{"formula": "Sc7Co2S2", "sg": "Imm2", "xc": "ML-r²SCAN", "atomization energy per atom [eV atom⁻¹]": 4.80}
{"formula": "Mg4Al3GaF20", "sg": "Cmc21", "xc": "ML-r²SCAN", "atomization energy per atom [eV atom⁻¹]": 5.06}
{"formula": "EuMgMnH6", "sg": "P4/nmm", "xc": "ML-r²SCAN", "atomization energy per atom [eV atom⁻¹]": 2.72}
{"formula": "Sc4IrNi3", "sg": "P4/mmm", "xc": "ML-r²SCAN", "atomization energy per atom [eV atom⁻¹]": 5.31}
{"formula": "Zn3InN3", "sg": "P42/nmc", "xc": "ML-r²SCAN", "atomization energy per atom [eV atom⁻¹]": 3.03}
{"formula": "Ca4Al2CuC5", "sg": "C2/m", "xc": "ML-r²SCAN", "atomization energy per atom [eV atom⁻¹]": 5.05}
{"formula": "Zr3Re5Os", "sg": "R-3", "xc": "ML-r²SCAN", "atomization energy per atom [eV atom⁻¹]": 7.37}
{"formula": "RbGa2Te6Cl9", "sg": "P1", "xc": "ML-r2SCAN+rVV10", "atomization energy per atom [eV atom⁻¹]": 2.86}